{"compound": "tetragonal GeSi₃", "space_group": "P-4m2", "system": "Sn_Ge", "method": "ML-r²SCAN with HSE06 band edges", "remark": "further charges may be stable", "transition level ε(-/0) measured from the VBM [eV]": 1.4}
{"compound": "orthorhombic AuAgBa₄O₆", "space_group": "Cmcm", "system": "P_O", "method": "ML-r²SCAN with HSE06 band edges", "remark": "further charges may be stable", "transition level ε(-/0) measured from the VBM [eV]": 1.8}
{"compound": "tetragonal Mg₄Te₃Se", "space_group": "P-4m2", "system": "V_Mg", "method": "ML-DD-RSH-CAM", "remark": "further charges may be stable", "transition level ε(-/0) measured from the VBM [eV]": 1.5}
{"compound": "CdGeAsP", "space_group": "I212121", "system": "Sn on As's site", "method": "ML-DD-RSH-CAM", "remark": "further charges may be stable", "transition level ε(-/0) measured from the VBM [eV]": 0.5}
{"compound": "cubic YN (yttrium mononitride)", "space_group": "Fm-3m", "system": "Nb_N", "method": "ML-DD-RSH-CAM", "remark": "further charges may be stable", "transition level ε(-/0) measured from the VBM [eV]": 1.3}
{"compound": "Rb2Bi4Se7", "space_group": "P21/m", "system": "Bi on Rb's site", "method": "ML-HSE", "remark": "further charges may be stable", "transition level ε(-/0) measured from the VBM [eV]": 1.4}
{"compound": "trigonal Al₃Sr₃Ge₂SbO₁₄", "space_group": "P321", "system": "N_Sb", "method": "ML-HSE", "remark": "further charges may be stable", "transition level ε(-/0) measured from the VBM [eV]": 2.8}
{"compound": "rhombohedral Mg₂BrCl₃", "space_group": "R-3m", "system": "Te_Cl", "method": "ML-DD-RSH-CAM", "remark": "further charges may be stable", "transition level ε(-/0) measured from the VBM [eV]": 4.2}
{"compound": "trigonal CdHgTe₂", "space_group": "P3m1", "system": "In_Cd", "method": "ML-r²SCAN+rVV10 with HSE06 band edges", "remark": "further charges may be stable", "transition level ε(-/0) measured from the VBM [eV]": 0.9}
{"compound": "HoTaO4", "space_group": "C2/c", "system": "Co on Ta's site", "method": "ML-r²SCAN with HSE06 band edges", "remark": "further charges may be stable; 4f levels left out", "transition level ε(-/0) measured from the VBM [eV]": 1.4}
{"compound": "Zn4TeS3", "space_group": "P-43m", "system": "S on Zn's site", "method": "ML-HSE", "remark": "further charges may be stable", "transition level ε(-/0) measured from the VBM [eV]": 1.4}
{"compound": "monoclinic RhRb₂F₈", "space_group": "C2/m", "system": "Sr_Rb", "method": "ML-r²SCAN with HSE06 band edges", "remark": "further charges may be stable", "transition level ε(-/0) measured from the VBM [eV]": 3.0}
{"compound": "cubic BaO (barium monoxide)", "space_group": "Fm-3m", "system": "Br_O", "method": "ML-HSE", "remark": "further charges may be stable", "transition level ε(-/0) measured from the VBM [eV]": 3.8}
{"compound": "monoclinic TaNa₅O₅", "space_group": "C2/m", "system": "Ta_Na", "method": "ML-r²SCAN with HSE06 band edges", "remark": "further charges may be stable", "transition level ε(-/0) measured from the VBM [eV]": 4.4}
{"compound": "cubic ZnLi₁₀P₄", "space_group": "P-43m", "system": "P_Zn", "method": "ML-DD-RSH-CAM", "remark": "further charges may be stable", "transition level ε(-/0) measured from the VBM [eV]": 1.5}
{"compound": "hexagonal GaP (gallium(III) phosphide)", "space_group": "P6₃mc", "system": "N_P", "method": "ML-DD-RSH-CAM", "remark": "further charges may be stable", "transition level ε(-/0) measured from the VBM [eV]": 2.1}
{"compound": "tetragonal Ga₂MgGeN₄", "space_group": "I-42m", "system": "V_N", "method": "ML-r²SCAN with HSE06 band edges", "remark": "further charges may be stable", "transition level ε(-/0) measured from the VBM [eV]": 3.3}
{"compound": "rhombohedral U₃ThCs₂O₁₂", "space_group": "R-3m", "system": "U_Cs", "method": "ML-r²SCAN with HSE06 band edges", "remark": "further charges may be stable", "transition level ε(-/0) measured from the VBM [eV]": 3.2}
{"compound": "RbPt2S3", "space_group": "R-3m", "system": "interstitial H", "method": "ML-DD-RSH-CAM", "remark": "further charges may be stable", "transition level ε(-/0) measured from the VBM [eV]": 1.9}
{"compound": "Nd3TcO7", "space_group": "Amm2", "system": "Nd on Tc's site", "method": "ML-HSE", "remark": "further charges may be stable; 4f levels left out", "transition level ε(-/0) measured from the VBM [eV]": 0.5}
{"compound": "trigonal PtSrSeO₆", "space_group": "P312", "system": "N_Se", "method": "ML-r²SCAN with HSE06 band edges", "remark": "further charges may be stable", "transition level ε(-/0) measured from the VBM [eV]": 2.1}
{"compound": "trigonal SrTl₂Te₂", "space_group": "P-3m1", "system": "V_Sr", "method": "ML-r²SCAN with HSE06 band edges", "remark": "further charges may be stable", "transition level ε(-/0) measured from the VBM [eV]": 0.0}
{"compound": "monoclinic Sn₂ZnBeAs₄", "space_group": "P2₁", "system": "V_Zn", "method": "ML-r²SCAN with HSE06 band edges", "remark": "further charges may be stable", "transition level ε(-/0) measured from the VBM [eV]": 0.2}
{"compound": "SnS", "space_group": "Pnma", "system": "Zn on Sn's site", "method": "ML-HSE", "remark": "further charges may be stable", "transition level ε(-/0) measured from the VBM [eV]": 1.1}